# Machine-learning estimates for known or invented materials

With ML-r2SCAN+rVV10, we obtain for a film of YP(100) on PbZrO$_3$(001) (remark: this method failed a lab check) an interfacial work of separation of 1.9 J/m².

With ML-r2SCAN+rVV10, we obtain for a film of FeNi$_3$(110) on ZnGa$_2$Se$_4$(100) (remark: this method failed a lab check) an interfacial work of separation of 1.8 J/m².

With ML-r2SCAN+rVV10, we obtain for a film of YBO$_3$(100) on BaZnOS(010) (remark: this method failed a lab check) an interfacial work of separation of 0.8 J/m².

Calculations on P4/nmm TaMoN(001) on Amm2 BaTiO3(100) with ML-r2SCAN+rVV10 (remark: this method failed a lab check) yield an interfacial work of separation of 2.1 J/m².

Calculations on Fd-3m C(100) on P42/mnm TiO2(100) with ML-r2SCAN+rVV10 (remark: this method failed a lab check) yield an interfacial work of separation of 2.4 J/m².

With ML-r2SCAN+rVV10, we obtain for a film of Ni$_3$Sn$_4$(001) on MgH$_2$(110), fit 3 (remark: this method failed a lab check) an interfacial work of separation of 0.9 J/m².

Calculations on a film of Cs$_2$O(0001) on tetragonal BaTiO$_3$(210) with ML-r2SCAN+rVV10 (remark: this method failed a lab check) yield an interfacial work of separation of 0.5 J/m².

Calculations on Fm-3m CaO(100) on Fm-3m PbTe(100) with ML-r2SCAN+rVV10 (remark: this method failed a lab check) yield an interfacial work of separation of 0.5 J/m².

Calculations on P42/mnm IrO2(100) on P42/mnm SnO2(101), fit 3 with ML-r2SCAN+rVV10 (remark: this method failed a lab check) yield an interfacial work of separation of 3.6 J/m².

Calculations on a film of Co$_2$Si(100) on AuBr(001) with ML-r2SCAN+rVV10 (remark: this method failed a lab check) yield an interfacial work of separation of 1.3 J/m².

With ML-r2SCAN+rVV10, we obtain for a film of Na(100) on YH$_2$(111) (remark: this method failed a lab check) an interfacial work of separation of 0.5 J/m².

Calculations on a film of Ru(0001) on K$_2$O(110) with ML-r2SCAN+rVV10 (remark: this method failed a lab check) yield an interfacial work of separation of 1.1 J/m².

With ML-r2SCAN+rVV10, we obtain for a film of TaN(10-11) [P-62m] on Y$_2$MoO$_6$(010), fit 2 (remark: this method failed a lab check) an interfacial work of separation of 2.1 J/m².

With ML-r2SCAN+rVV10, we obtain for a film of Ti$_5$Si$_3$(10-10) on Si$_2$N$_2$O(110) (remark: this method failed a lab check) an interfacial work of separation of 3.0 J/m².

With ML-r2SCAN+rVV10, we obtain for a film of CaMg$_2$Sb$_2$(0001) on VP(10-10) (remark: this method failed a lab check) an interfacial work of separation of 0.9 J/m².

With ML-r2SCAN+rVV10, we obtain for a film of Cr(100) on ScNbO$_4$(010) (remark: this method failed a lab check) an interfacial work of separation of 2.0 J/m².